Rough figures, taken from calculations and perturbed at random.

If approximate r2SCAN+rVV10 is used for the Re(10$\bar{1}$0)/1L-α-In$_{2}$Se$_{3}$ (tetrahedral In down) contact (remark: the sheet didn't stay whole), the resulting ideal work of separation (unrelaxed) is 4.33 J/m².
Note that the approximate r2SCAN (Ansatz, on VASP's structure, k points: 4) E$_{seg}$ (bulk → site) for S for Si in plane 1 (site 2, with 2 Ti and 3 Si as neighbours) at a contact of amorphous Ti0.50Si0.50 on Si, sample 13 is about -1.5 eV.
The short answer is that the approximate DFT (r2SCAN) segregation energy from bulk Si for Zn in place of Ge or Si at the interface of Si0.75Ge0.25 on Si(110) (0.6×10¹⁴ per cm²) (remark: the alloy is an ordered stand-in) is -0.27 eV.
Modelling Br$_{i}$ migration in ZnTe (charge state +1) (remark: The final single points moved r2SCAN's barrier by -0.15 eV, so it depends on the k-points, or on which electronic state a run finds) with approximate DFT (r2SCAN), one finds that the 3D migration barrier is about 0.86 eV.
In approximate DFT (r2SCAN), the E$_{seg}$ (relative to bulk In$_{0.5}$Ga$_{0.5}$As) associated with interstitial F at the In$_{0.5}$Al$_{0.5}$As/In$_{0.5}$Ga$_{0.5}$As(001) interface (impurity sheet density 0.72×10¹⁴ cm⁻²) is about -0.7 eV.
The approximate DFT (r2SCAN) free energy of grain boundary segregation for the W(N) alloy at 400 K is -2.88 eV.
Approximate hybrid DFT (HSE06) puts the pair binding energy (isolated defects minus complex) for neutral defects for F on C's site next to P on C's site in 4H-SiC (P63mc) at 1.60 eV.
Note that the approximate DFT (r2SCAN) work of separation W$_{sep}$ without relaxation for crystalline Ti3ZrN4 on amorphous Al2O3 (remark: a learned potential made the glass) is about 1.37 J/m².
Modelling the NiAl(110)/NaF(001) interface with approximate r2SCAN+rVV10 with HSE06 band edges, one finds that the Φ$_{Bn}$ is 2.77 eV.
For the E$_{c}$ − ε(2+/+) for Ge on Si's site next to a vacancy of Si in diamond cubic Si (Fd-3m), the approximate hybrid DFT (HSE06) value is 1.19 eV.
Going by approximate r2SCAN+rVV10, the work of separation W$_{sep}$ for orthorhombic SrSi$_{6}$N$_{8}$(100) grown on cubic GeTe(100) should be about 1.3 J/m².
For a film of orthorhombic LaYO$_{3}$(100) on cubic ScF$_{3}$(110), the valence band offset ΔE$_{v}$ (positive if lower in ScF$_{3}$) expected from approximate r2SCAN+rVV10 with HSE06 band edges is 2.95 eV.
The entry for C on Si's site next to C on Si's site in β-Si3N4 (P63/m) records the approximate hybrid DFT (HSE06) ε(0/2-) − E$_{v}$ as 3.38 eV.
With the approximate DFT (r2SCAN) functional, the E$_{seg}$ (relative to bulk Si$_{0.5}$Ge$_{0.5}$) for substitutional Bi on Ge or Si sites at the Si$_{0.5}$Ge$_{0.5}$/Ge(001) interface (impurity sheet density 0.78×10¹⁴ cm⁻²) (remark: the alloy is an ordered stand-in) works out to about 0.04 eV.
